Compound  Symmetry  System  Method  Remark  Result
B11H11N3O3  P21  -  ML-r²SCAN+rVV10  -  hole effective mass 10.3 mₑ
Sc3ReO  P-6m2  -  ML-r2SCAN  -  estimated energy gap 0.00 eV
amorphous La46Ti32Lu22 oxide  -  -  ML-r²SCAN+rVV10  a learned potential made the glass  energy of formation ΔE_f -3.66 eV/atom
AgGa5Se8  C2  Ga-on-Ag antisite defect, Δμ at the growth limit of lowest defect ΔH_f  ML-r²SCAN+rVV10 with HSE06 band edges  further charges may be stable  defect formation energy E^f for a mid-gap Fermi level 0.36 eV
ScPdMg  Cmcm  -  ML-r²SCAN+rVV10  -  enthalpy of formation -0.64 eV/atom
Zr2RuO  P4/mmm  -  ML-r2SCAN  -  enthalpy of formation -1.61 eV/atom
NaSmF4  P1  -  ML-HSE06  4f levels left out  estimated energy gap 9.45 eV
CdAl/amorphous SiO2 interface  -  -  ML-r2SCAN  a learned potential made the glass; this method failed a lab check  effective metal work function 3.85 eV
KVN2  I-42d  -  ML-r²SCAN+rVV10  -  bulk modulus K 78 GPa
AlAs(001)/Cr3Si interface  -  -  ML-r2SCAN  -  interface energy 2.22 J m-2
LaIrGa2  P21/m  Ga vacancy migration, path: the easiest  ML-r²SCAN on a learned potential's paths  -  diffusion energy barrier 0.99 eV
NOCl2F  P21/c  (100) facet  ML-r²SCAN+rVV10  -  ionisation energy 7.75 eV
amorphous Al48Hf24Si16Mg12 oxynitride with 22% N  -  -  ML-r²SCAN+rVV10  a learned potential made the glass  energy of formation ΔE_f -2.81 eV/atom
Na2Hg3S4  C2/c  -  ML-r²SCAN+rVV10  -  average electron effective mass 0.31 mₑ
amorphous Ge24Si27Te49  -  -  ML-r²SCAN with HSE06's shift  a learned potential made the glass; this method failed a lab check  estimated E_Tauc 0.77 eV
Sr2YSbO6  P21/c  I on O's site, in the growth that favours it most  ML-r²SCAN with HSE06 band edges  further charges may be stable  defect formation energy E^f for a mid-gap Fermi level 3.45 eV
a-Ge31.1Al5.4Hf1.9O37N24.7  -  -  ML-r2SCAN  a learned potential made the glass  per-atom formation energy -1.62 eV/atom
ScAl2Y8(FO3)11  R32  -  ML-r2SCAN  -  bulk modulus K 133 GPa
PtPdAl2  P21  -  ML-r2SCAN  -  Drude plasma frequency 3.14 eV
Sr4Ga3Ge3  Immm  (103) facet  ML-r2SCAN  -  work function φ 3.21 eV
amorphous Hf51Si27Fe22 oxide  -  -  ML-r²SCAN+rVV10  a learned potential made the glass  Young modulus 107 GPa
YScW2N6  C2/c  W diffusing interstitially, ion charge: 2, path: the easiest  ML-r²SCAN on a learned potential's paths  -  diffusion energy barrier 1.28 eV
Ge/Si0.78125Ge0.21875 on GaAs(001)  -  -  ML-HSE06 with spin–orbit coupling  this method failed a lab check  valence band step from Si0.78125Ge0.21875 to Ge 0.49 eV
amorphous Si0.8Al0.2O1.63N0.18/single-layer WSe2  -  -  ML-r²SCAN with hybrid band edges  a learned potential made the glass; this method failed a lab check  CBO (Si0.8Al0.2O1.63N0.18 minus WSe2) 2.04 eV